Predictions of a model fitted to DFT for known or invented materials

crystal & space group & functional & plasmonic quality −ε1/ε2 at 633 nm \\
\hline
intermetallic Sr$_{2}$Ni$_{4}$PtSn$_{3}$ & P$\bar{4}$m2 & ML-DFT-r2SCAN & 0.43 \\
Sc$_{4}$AlN$_{2}$S & I$\bar{4}$2m & ML-DFT-r2SCAN & 0.02 \\
intermetallic LaCuAg$_{4}$In$_{2}$ & R$\bar{3}$m & ML-DFT-r2SCAN & 0.80 \\
yttrium rhodium arsenide (YRh$_{3}$As) & I4mm & ML-DFT-r2SCAN & 0.13 \\
intermetallic Y$_{4}$Co$_{9}$Al$_{13}$ & P$\bar{6}$m2 & ML-DFT-r2SCAN & 0.11 \\
Y$_{3}$Pa$_{2}$Ge$_{3}$P$_{3}$Rh$_{6}$ & P4/nmm & ML-DFT-r2SCAN & 0.00 \\
intermetallic La$_{2}$NiCo$_{3}$ & Pmm2 & ML-DFT-r2SCAN & 0.02 \\
intermetallic Y$_{2}$RhAl$_{3}$ & R$\bar{3}$m & ML-DFT-r2SCAN & 0.40 \\
intermetallic Mo$_{6}$PtGa & Pm$\bar{3}$ & ML-DFT-r2SCAN & 0.14 \\
intermetallic Ti$_{2}$RhPtGa$_{2}$ & P$\bar{6}$m2 & ML-DFT-r2SCAN & 0.13 \\
Al$_{6}$B$_{4}$PdAu & C2/c & ML-DFT-r2SCAN & 0.08 \\
Ag9InAl2 & P4/mmm & ML-DFT-r2SCAN & 2.09 \\
lithium copper palladium silicide (Li$_{4}$CuPdSi$_{2}$) & P$\bar{4}$m2 & ML-DFT-r2SCAN & 2.84 \\
Pa$_{3}$Nb$_{3}$SiN$_{5}$ & Cmcm & ML-DFT-r2SCAN & 0.04 \\
intermetallic LaMgPd$_{2}$Al & I$\bar{4}$m2 & ML-DFT-r2SCAN & 0.99 \\
intermetallic Nd$_{3}$Be & Pm$\bar{3}$m & ML-DFT-r2SCAN & 0.43 \\
lanthanum palladium silicide (La$_{4}$Pd$_{12}$Si) & P4$_{2}$/m & ML-DFT-r2SCAN & 0.00 \\
CdAlGeF & P4/nmm & ML-DFT-r2SCAN & 0.02 \\
Co$_{16}$Ge$_{6}$Sb$_{2}$AsPt$_{8}$ & Immm & ML-DFT-r2SCAN & 0.08 \\
intermetallic Sm$_{5}$Ir$_{2}$ & C2/c & ML-DFT-r2SCAN & 0.05 \\
intermetallic CaMg$_{3}$ & Fm$\bar{3}$m & ML-DFT-r2SCAN & 1.08 \\
Au5As & Cmmm & ML-DFT-r2SCAN & 0.55 \\
Y$_{4}$TiZn$_{4}$Ni$_{2}$Ge$_{8}$ & P3m1 & ML-DFT-r2SCAN & 0.00 \\
silver magnesium germanide (Ag$_{3}$MgGe$_{5}$) & Amm2 & ML-DFT-r2SCAN & 0.65 \\